Formula, Space group, System, Theory, Remark, Result
"Al0.25In0.75As0.5625Sb0.4375/Al0.5Ga0.5As, strained to GaAs0.125Sb0.875 (001)", -, -, ML-HSE06 + SOC, this method failed a lab check, hole barrier from Al0.25In0.75As0.5625Sb0.4375 into Al0.5Ga0.5As 0.29 eV
Ag4CoBe3, R-3m, -, ML-r²SCAN, -, estimated band gap 0.00 eV
La6PaBr10, P-1, -, ML-HSE, -, estimated band gap 0.34 eV
Sr6YCo3B5O20, P21, -, ML-r²SCAN+U+rVV10, -, B0 115 GPa
WSrTeO5F2, "P2_1/c, #14", -, ML-r²SCAN, -, static relative permittivity 14.2
Ni3Zn3O2, "P6_322, #182", -, ML-r²SCAN, -, intrinsic resistivity at 300 K 34.3 μΩ-cm
Ga3Au2Sr, "C2/m, #12", (001) face, ML-r²SCAN, -, E_surf 0.83 J/m^2
amorphous Y2O3-doped ZrO2 (14.9 mol% Y2O3), -, -, ML-r²SCAN+rVV10, a learned potential made the glass, E 134 GPa
NpO(SbO4), C2/c, -, ML-r²SCAN, -, effective hole mass 9.8 m_e
Os3MnB8, "P6_3/mmc, #194", -, ML-r²SCAN, -, intraband plasma frequency 3.93 eV
Pmmn Ag3Sn(001) on I4/mmm Tb2O2Te(102), -, -, ML-r²SCAN+rVV10 with HSE06 band edges, this method failed a lab check; 4f levels left out, Schottky barrier height for electrons 0.95 eV
Pb(111)/β-YF3-structured YF3(010), -, -, ML-r²SCAN+rVV10 with HSE06 band edges, -, Schottky barrier height for electrons 3.42 eV
KRbNa2N4O12, Cmm2, -, ML-HSE, -, estimated band gap 5.30 eV
Ta(110)/spinel-structured ZnGa2O4(001), -, -, ML-r²SCAN+rVV10 with HSE06 band edges, -, Schottky barrier height for electrons 0.31 eV
Ga2CaSi2, "I4/mmm, #139", -, ML-r²SCAN, -, intrinsic resistivity at 300 K 22.7 μΩ-cm
Ti3RuO8, Immm, "Ru and Ti on each other's sites, charge: 0", ML-r²SCAN, -, close anti-site pair energy -0.30 eV
KI(100) with a V6Si5(110) overlayer, -, -, ML-r²SCAN+rVV10 with HSE06 band edges, this method failed a lab check, Schottky barrier height for electrons 1.71 eV
diiron nickel tetraoxide (NiFe2O4), "I4_1/a, #88", -, ML-HSE, -, optical dielectric constant 5.40
In0.3125Ga0.6875As0.75Sb0.25/In0.6875Al0.1875Ga0.125As on GaSb(110), -, -, ML-HSE06 + SOC, this method failed a lab check, electron barrier from In0.3125Ga0.6875As0.75Sb0.25 into In0.6875Al0.1875Ga0.125As 0.08 eV
Rb2TiI6O18, "R-3, #148", -, ML-r²SCAN, -, electron band mass 4.7 m_e
AgKSe2, "Pmmm, #47", (031) face, ML-r²SCAN+rVV10, -, E_surf 0.35 J/m^2
"Al0.1875Ga0.8125Sb/Al0.9375Ga0.0625As, strained to InP (001)", -, -, ML-HSE06 + SOC, this method failed a lab check, electron barrier from Al0.1875Ga0.8125Sb into Al0.9375Ga0.0625As -0.31 eV
"amorphous SiO2/HfO2 with a mixed-oxide dipole layer (75% Sn, 25% Gd)", -, -, ML-r²SCAN, a learned potential made the glass; this method failed a lab check; the HfO2 is largely crystalline, ΔVt -0.120 V
Cmcm Gd3NbO7(111) on I4/mcm CsN3(100), -, -, ML-r²SCAN+rVV10 with HSE06 band edges, 4f levels left out, hole barrier from Gd3NbO7 into CsN3 0.03 eV
CsLiTm12Ti3W6N22, Cmm2, -, ML-r²SCAN, -, B0 186 GPa
Fe(110)/B-terminated aluminium diboride-structured VB2(0001), -, -, ML-r²SCAN+rVV10, this method failed a lab check, interfacial work of separation 5.05 J/m^2
OsPbRaO6, "P312, #149", -, ML-HSE, -, estimated band gap 1.02 eV
Zn22La3, "I4_1/amd, #141", -, ML-r²SCAN, -, B0 86 GPa
a-WO3, -, -, ML-r²SCAN+rVV10, a learned potential made the glass, E_form -2.20 eV per atom
ScB12/O-terminated diamond(111) interface, -, -, ML-r²SCAN with HSE06 band edges, this method failed a lab check, Schottky barrier height for electrons 3.18 eV
amorphous P2O5/Al2O3-doped ZrO2 (12.8 mol% P2O5 and 9.1 mol% Al2O3), -, -, ML-r²SCAN with HSE06's shift, a learned potential made the glass; this method failed a lab check, estimated Tauc optical gap 5.36 eV
body-centered cubic W(110)/In2O3(110) interface, -, -, ML-r²SCAN+rVV10, this method failed a lab check, interfacial work of separation 2.82 J/m^2